Machine-learning estimates, not calculations

When Fd-3m LiGa(100) grown on P3121 IrGe4(10-11) is calculated with ML-predicted r²SCAN+rVV10, the separation work is 1.7 J/m².

We ran ML-predicted r²SCAN+rVV10 on Pm-3m SrTl(110) grown on Cmc21 Ag2GeS3(110) (remark: this method failed a lab check: work of separation) and found that its separation work is 1.5 J/m².